ML estimates for materials that may not exist:

We ran ML-r²SCAN on ReB₂/InGaP₂(110) and found that its interface energy E_int is 2.49 J/m^2.